Learned estimates of DFT results for possibly hypothetical materials (not first-principles results).

ML-r2SCAN predicts that amorphous As83Y17 oxide (remark: a learned potential made the glass) has a ΔE_f of -2.1 eV per atom. ML-r2SCAN gives melt-quenched amorphous SiScOx (Si:Sc = 98:2) (remark: a learned potential made the glass) a ΔE_f of -2.9 eV per atom. ML-r2SCAN+D3 predicts that amorphous Ge26Si16Te58 (remark: a learned potential made the glass) has a ΔE_f of 0.1 eV per atom. ML-r2SCAN+D3 predicts that melt-quenched amorphous Ge–Te (41 at.% Ge and 59 at.% Te) (remark: a learned potential made the glass) has a ΔE_f of 0.1 eV per atom. ML-r2SCAN predicts that melt-quenched amorphous Al0.56Y0.34Mg0.1Ox (remark: a learned potential made the glass) has a ΔE_f of -3.3 eV per atom. ML-r2SCAN gives melt-quenched amorphous Y-Si-Ta-O-N (cation ratio Y:Si:Ta = 55:30:15, N/(N+O) = 0.08) (remark: a learned potential made the glass) a ΔE_f of -3.3 eV per atom. ML-r2SCAN predicts that melt-quenched amorphous Si0.53Al0.41Ti0.06Ox (remark: a learned potential made the glass) has a ΔE_f of -3.0 eV per atom. ML-r2SCAN+D3 gives melt-quenched amorphous tellurium-selenium (30 at.% Te and 70 at.% Se) (remark: a learned potential made the glass) a ΔE_f of 0.1 eV per atom. ML-r2SCAN predicts that melt-quenched amorphous Al0.56Mg0.22Zr0.22Ox (remark: a learned potential made the glass) has a ΔE_f of -3.2 eV per atom. ML-r2SCAN+D3 gives amorphous Se44Te56 (remark: a learned potential made the glass) a ΔE_f of 0.1 eV per atom. ML-r2SCAN+D3 predicts that melt-quenched amorphous As–Sb–Se (18 at.% As, 54 at.% Sb and 28 at.% Se) (remark: a learned potential made the glass) has a ΔE_f of 0.0 eV per atom. ML-r2SCAN+D3 predicts that melt-quenched amorphous As–S (82 at.% As and 18 at.% S) (remark: a learned potential made the glass) has a ΔE_f of 0.1 eV per atom. ML-r2SCAN gives melt-quenched amorphous SiSrAlOx (Si:Sr:Al = 78:17:5) (remark: a learned potential made the glass) a ΔE_f of -3.0 eV per atom. ML-r2SCAN+D3 gives melt-quenched amorphous Ge–Si–S (18 at.% Ge, 6 at.% Si and 76 at.% S) (remark: a learned potential made the glass) a ΔE_f of -0.2 eV per atom. ML-r2SCAN gives melt-quenched amorphous La0.46Si0.4Ta0.14Ox (remark: a learned potential made the glass) a ΔE_f of -3.3 eV per atom. ML-r2SCAN predicts that melt-quenched amorphous Si0.54Y0.2Mg0.2Sc0.06Ox (remark: a learned potential made the glass) has a ΔE_f of -3.2 eV per atom. ML-r2SCAN+D3 predicts that melt-quenched amorphous Ga–Ge–Te (50 at.% Ga, 12 at.% Ge and 38 at.% Te) (remark: a learned potential made the glass) has a ΔE_f of -0.2 eV per atom. ML-r2SCAN+D3 gives melt-quenched amorphous Si–Sb–S (12 at.% Si, 5 at.% Sb and 83 at.% S) (remark: a learned potential made the glass) a ΔE_f of -0.2 eV per atom. ML-r2SCAN+D3 gives melt-quenched amorphous Ge–Si–S (29 at.% Ge, 15 at.% Si and 56 at.% S) (remark: a learned potential made the glass) a ΔE_f of -0.4 eV per atom. ML-r2SCAN+D3 gives amorphous As46Ge6Se48 (remark: a learned potential made the glass) a ΔE_f of 0.0 eV per atom. ML-r2SCAN gives melt-quenched amorphous Si-Y-O-N (cation ratio Si:Y = 75:25, N/(N+O) = 0.32) (remark: a learned potential made the glass) a ΔE_f of -2.5 eV per atom. ML-r2SCAN gives melt-quenched amorphous La-Ge-O-N (cation ratio La:Ge = 51:49, N/(N+O) = 0.3) (remark: a learned potential made the glass) a ΔE_f of -2.4 eV per atom. ML-r2SCAN+D3 predicts that amorphous Si10As5Se67Te18 (remark: a learned potential made the glass) has a ΔE_f of -0.1 eV per atom. ML-r2SCAN+D3 predicts that melt-quenched amorphous Ga–Ge–Se–S (18 at.% Ga, 19 at.% Ge, 16 at.% Se and 47 at.% S) (remark: a learned potential made the glass) has a ΔE_f of -0.4 eV per atom.